Estimates for ideal, clean interfaces

surrogate r2SCAN+rVV10 predicts that the rhombohedral MoB2 (10-14)/cubic Pd3Sn (100) interface has a work of separation of 3.5 J/m².

surrogate r2SCAN+rVV10 gives the cubic Ir (111)/C40 NbGe2 (10-11) interface a work of separation of 4.09 J/m².